Estimates for ideal, clean interfaces

Q: What does surrogate r2SCAN+rVV10 give for Fm-3m GdSb(100) on Fm-3m LaTe(100)?
A: The work of separation W_sep is 1.47 J/m2.